Output of a DFT surrogate for possibly hypothetical materials

With ML-r2SCAN+rVV10, we obtain for Co3ZnO6 [P-1] a heat of formation of -1.24 eV/atom.
Calculations on the YMg(100)/In2Ge2O7(110) interface with ML-r2SCAN+rVV10 with HSE06 band edges (remark: this method failed a lab check) yield a Schottky barrier to the conduction band of -0.34 eV.
Calculations on K2La2Pr2SO6 [P21] with ML-r2SCAN meta-GGA (remark: without LO-TO splitting) yield a highest Γ-point phonon frequency of 537 cm^-1.
Calculations on Ca5GeP2 [Pnma] with ML-r2SCAN meta-GGA yield a CBM effective mass of 0.67 m_e.
Calculations on Ca2HfS4 [I-43m] with ML-r2SCAN meta-GGA yield an effective hole mass of 1.04 m_e.
With ML-HSE06+SOC, we obtain for the junction between SiGe (68.75% Ge) and GeSn (12.5% Sn), (110) orientation, at the in-plane lattice constant of Ge (remark: this method failed a lab check) a CBO (Ge0.875Sn0.125 − Si0.3125Ge0.6875) of -0.14 eV.
With ML-r2SCAN+U, we obtain for BiIn7(PO4)8 [P1] a predicted E_gap of 3.29 eV.
Calculations on Ce3Rh2Ge2 [Pbcm] with ML-r2SCAN meta-GGA yield a heat of formation of -0.92 eV/atom.
With ML-r2SCAN meta-GGA, we obtain for RuTeS [P213] (T/K = 300) a lattice thermal conductivity κ_pure of isotopically pure material of 19.0 W/m-K.
Calculations on CrRu2Ir [Cmcm] with ML-r2SCAN meta-GGA yield a heat of formation of -0.08 eV/atom.
With ML-r2SCAN meta-GGA, we obtain for K2PaF7 [C2/c] (remark: without LO-TO splitting) a highest Γ-point phonon frequency of 538 cm^-1.
With ML-r2SCAN+rVV10 with HSE06 band edges, we obtain for a SrMnO3(100)/BaMg2Bi2(10-11) heterostructure a VBO (SrMnO3 − BaMg2Bi2) of -2.24 eV.
Calculations on SiO2-TiO2 glass (molar ratio 89:11) with ML-r2SCAN with HSE06's shift (remark: a learned potential made the glass; this method failed a lab check) yield a predicted Tauc gap of 5.19 eV.
With ML-r2SCAN+rVV10, we obtain for Cs2CaIBr3 [Immm] a predicted E_gap of 4.73 eV.
With ML-PBEsol+SOC, we obtain for Y2OB2 [I4/mmm] a room-temperature resistivity of 28.2 μΩ·cm.
Calculations on Cs2SiTeSeS [C2/m] with ML-HSE06 hybrid DFT yield a predicted E_gap of 3.02 eV.
With ML-r2SCAN meta-GGA, we obtain for LiAuF6 [R-3] an incompressibility of 24.5 GPa.
Calculations on NiBeP [Pnma] with ML-r2SCAN meta-GGA yield a shear modulus of elasticity of 56 GPa.
With ML-r2SCAN meta-GGA, we obtain for a (3 1 -1)-oriented surface of Ca4SnAs4 [Cc] a surface formation energy of 0.67 J/m².
With ML-r2SCAN+rVV10 with HSE06 band edges, we obtain for HfS2 monolayer on a Sn(100) electrode (remark: this method failed a lab check) a Schottky barrier to the conduction band of 0.28 eV.
Calculations on Ni2Be3Se5 [P21] with ML-G0W0 with spin-orbit coupling yield a predicted E_gap of 1.22 eV.
With ML-r2SCAN meta-GGA, we obtain for WAl2 [P4/mmm] a plasma energy of 3.80 eV.
With ML-r2SCAN+rVV10, we obtain for the Sb(0001)–CaMoO4(001) interface (remark: this method failed a lab check) a work of separation of 0.27 J/m².
Calculations on Se67Ge21Te7As5 glass with an ML model of a learned potential yield a volumetric mass density of 4.10 g/cm^3.